Calculated results with some random noise added

At the approximate HSE06 level, Bi at a site normally held by Si directly beside an extra C atom between lattice sites in diamond cubic Si shows a fixed-charge binding energy (q = +1) of 0.76 eV.
According to approximate HSE06, Hf at a site normally held by Al in the first coordination shell of the Zr-on-Al substitution in α-Al2O3 has a -1/-2 level, VBM-referenced of 7.46 eV.
At the approximate HSE06 level, C at a site normally held by O and the Zr_Hf substitutional defect side by side in monoclinic HfO2 (space group P21/c) (remark: C_O–Zr_Hf(+6) has rearranged away from the named sites; C_O–Zr_Hf(+6) may not be converged; the host may rearrange around C_O(+6); C_O(+6) may not be converged) shows a complex binding energy for total charge +6 of -0.16 eV.
At the approximate HSE06 level, W on the Hf sublattice as a nearest neighbour of the Mg-on-Hf substitution in HfZrO4 (space group Pc) (an ordered alloy) (remark: the host may rearrange around Mg_Hf–W_Hf(+3); the host may rearrange around Mg_Hf(+1); a lower state of Mg_Hf(+1) may be missing) shows a pair binding energy (Mg_Hf(+1) + W_Hf(+2) → Mg_Hf–W_Hf(+3)) of -0.16 eV.